Estimated by a model fitted to DFT

formula & functional & remark & work of separation [J m-2] \\
\hline
Ni3Si(110) on LiAlGe(110) & ML-predicted r2SCAN+rVV10 & this method failed a lab check: work of separation & 3.53 \\
P42/mnm IrO2(110) on P42/mnm MgSb2O6(001) & ML-predicted r2SCAN+rVV10 & this method failed a lab check: work of separation & 1.97 \\
B13C2(01-15) on Ba3MgNb2O9(01-11) & ML-predicted r2SCAN+rVV10 & this method failed a lab check: work of separation & 2.77 \\
TaSe3(10-1) on Cu2GeTe3(101) & ML-predicted r2SCAN+rVV10 & - & 0.33 \\
Sb2TeSe2(0001) on Bi2O2Se(112) & ML-predicted r2SCAN+rVV10 & - & 0.34 \\
Si3Ge(110) [diamond structure (100)] on Ba2MgWO6(100) & ML-predicted r2SCAN+rVV10 & - & 1.94 \\
Ru(0001)/HfSi(111) interface & ML-predicted r2SCAN+rVV10 & this method has passed no lab check, and failed one on pairs that react & 4.32 \\
MgAl2C2(0001) on K2SnCl6(100) & ML-predicted r2SCAN+rVV10 & - & 0.28 \\
LuRh2(110) on LaCuO3(11-20) & ML-predicted r2SCAN+rVV10 & - & 4.53 \\
Pt(110) on CuAl(001) & ML-predicted r2SCAN+rVV10 & - & 4.65 \\
Pnma HfSi(110) on F-43m AlP(110) & ML-predicted r2SCAN+rVV10 & this method failed a lab check: work of separation & 1.71 \\
Pm-3m MgPd(110) on R-3m RbYS2(10-14) & ML-predicted r2SCAN+rVV10 & this method failed a lab check: work of separation & 0.82 \\